Values estimated by a neural network for materials that may not exist (not first-principles results)

1. TiNbNi intermetallic [Ima2]: ML-r2SCAN meta-GGA ωp 2.77 eV
2. Pd6Ge2Si [P-62m]: ML-r2SCAN meta-GGA ωp 4.56 eV
3. Ba5PdAg2 intermetallic [C2/c]: ML-r2SCAN meta-GGA ωp 1.59 eV
4. BaAl2Zn3 intermetallic [Cmcm]: ML-r2SCAN meta-GGA ωp 3.19 eV
5. Ta6W5Fe intermetallic [Immm]: ML-r2SCAN meta-GGA ωp 5.03 eV
6. Mg8Sn intermetallic [I4/mmm]: ML-r2SCAN meta-GGA ωp 6.51 eV
7. Nb3Se4 [C2/m]: ML-r2SCAN meta-GGA ωp 1.82 eV
8. Y4Mn3Sb8 [I-42m]: ML-r2SCAN+rVV10 ωp 3.71 eV
9. barium copper oxide (BaCu4O5) [I4/mmm]: ML-r2SCAN meta-GGA ωp 1.59 eV
10. LaRh5SbP2 [P4/mmm]: ML-r2SCAN meta-GGA ωp 3.47 eV
11. TiNb6Al6VRu10 [Pmc2_1]: ML-r2SCAN meta-GGA ωp 2.48 eV
12. La2Ba3 intermetallic [Fdd2]: ML-r2SCAN meta-GGA ωp 1.18 eV
13. SrIrAl6 [P4/mmm]: ML-r2SCAN meta-GGA ωp 5.06 eV
14. Sr8Ag2Ge [Cm]: ML-r2SCAN meta-GGA ωp 1.51 eV
15. Sc3Mg2Ru2PdZn [Amm2]: ML-r2SCAN meta-GGA ωp 3.12 eV
16. TaSiS [P6_222]: ML-r2SCAN+rVV10 ωp 3.37 eV